Surrogate-model predictions

Crystal & Functional & Remark & Result \\
\hline
Cmcm Pd$_{3}$Te$_{2}$(010)/Pm$\bar{3}$m YbHg(100) stack & ML-predicted r²SCAN+rVV10 & - & interface separation energy 2.66 J/m² \\
Pm-3m ZrIr3(100) on Fm-3m CaSe(100) & ML-predicted r²SCAN+rVV10 & this method failed a lab check: work of separation & interface separation energy 1.69 J/m² \\
Cmc2$_{1}$ MoP$_{2}$(010)/P6/mmm TaB$_{2}$(10$\bar{1}$1) stack & ML-predicted r²SCAN+rVV10 & - & interface separation energy 1.49 J/m² \\
P$\bar{6}$m2 TaN(11$\bar{2}$0)/Pnma LaBO$_{3}$(100) stack & ML-predicted r²SCAN+rVV10 & this method failed a lab check: work of separation & interface separation energy 1.8 J/m² \\
I4$_{1}$/amd YSi$_{2}$(001)/Fddd TiSi$_{2}$(001) stack & ML-predicted r²SCAN+rVV10 & - & interface separation energy 2.37 J/m² \\
Pm-3m MgAu(110) on C2/m NbAs2(20-1) & ML-predicted r²SCAN+rVV10 & - & interface separation energy 1.82 J/m² \\
Fd$\bar{3}$m Bi$_{2}$Sn$_{2}$O$_{7}$(110)/F$\bar{4}$3m ScNiSb(110) stack & ML-predicted r²SCAN+rVV10 & - & interface separation energy 1.54 J/m² \\
Pm$\bar{3}$m NdCd(100)/C222$_{1}$ BaNb$_{2}$O$_{6}$(021) stack & ML-predicted r²SCAN+rVV10 & this method failed a lab check: work of separation & interface separation energy 1.79 J/m² \\
Fm-3m Ir(110) on Fm-3m Pt(110) & ML-predicted r²SCAN+rVV10 & - & interface separation energy 6.1 J/m² \\
I$\bar{4}$2d AgGaS$_{2}$(101)/P4$_{2}$/mnm GeO$_{2}$(100) stack & ML-predicted r²SCAN+rVV10 & - & interface separation energy 0.31 J/m² \\
P-3m1 BaMg2Bi2(0001) on Cmc21 Si2N2O(100) & ML-predicted r²SCAN+rVV10 & - & interface separation energy 1.77 J/m² \\
Be(0001) in contact with B-terminated MgB$_{2}$(10$\bar{1}$4) & ML-predicted r²SCAN+rVV10 & this method has passed no lab check, and failed one on pairs that react & work of interfacial separation per unit area 2.21 J/m² \\
Pm$\bar{3}$m ZrRu(100)/P6/mmm SrAg$_{5}$(11$\bar{2}$1) stack & ML-predicted r²SCAN+rVV10 & - & interface separation energy 2.67 J/m² \\
P2/c MgWO$_{4}$(110)/P4$_{2}$/mnm RuIn$_{3}$(101) stack & ML-predicted r²SCAN+rVV10 & - & interface separation energy 0.95 J/m² \\
Pnma IrSi(101)/Cmcm CaAg(001) stack & ML-predicted r²SCAN+rVV10 & - & interface separation energy 2.36 J/m² \\
Pm$\bar{3}$m VRh$_{3}$(100)/R$\bar{3}$ Ba$_{2}$BiSbO$_{6}$(01$\bar{1}$2) stack & ML-predicted r²SCAN+rVV10 & this method failed a lab check: work of separation & interface separation energy 1.22 J/m² \\
Pm-3m PrMg(110) on I4/mcm Co2B(211) & ML-predicted r²SCAN+rVV10 & - & interface separation energy 3.24 J/m² \\
Pm$\bar{3}$m Ni$_{3}$Si(100)/P$\bar{4}$m2 Ga$_{2}$AsP(001) [zincblende (100)] stack & ML-predicted r²SCAN+rVV10 & this method failed a lab check: work of separation & interface separation energy 3.26 J/m² \\
Pm-3m ScRh3(100) on Fm-3m Xe(111) & ML-predicted r²SCAN+rVV10 & this method failed a lab check: work of separation & interface separation energy 0.32 J/m² \\
I$\bar{4}$3d Y$_{2}$C$_{3}$(110)/P6/mmm SrPd$_{5}$(10$\bar{1}$0) stack & ML-predicted r²SCAN+rVV10 & - & interface separation energy 3.64 J/m² \\
P63/mmc MoSe2(0001) on R-3m Ba3V2O8(0001) & ML-predicted r²SCAN+rVV10 & - & interface separation energy 0.3 J/m² \\
P6/mmm LaGa$_{2}$(10$\bar{1}$2)/P6/mmm TaB$_{2}$(10$\bar{1}$1) stack & ML-predicted r²SCAN+rVV10 & - & interface separation energy 2 J/m² \\
I4$_{1}$md NbP(001)/Pm$\bar{3}$m MgAu(100) stack & ML-predicted r²SCAN+rVV10 & - & interface separation energy 3.72 J/m² \\
P4$_{2}$/mnm CoGa$_{3}$(001)/P4/nmm NdOCl(001) stack & ML-predicted r²SCAN+rVV10 & this method failed a lab check: work of separation & interface separation energy 0.45 J/m² \\